Surrogate-model predictions

- PbSb$_2$O$_6$(10$\bar{1}$1) covered by Nb$_5$Si$_3$(101): ML-r²SCAN+rVV10 (remark: this method failed a lab check: work of separation) work of separation 2.91 J/m²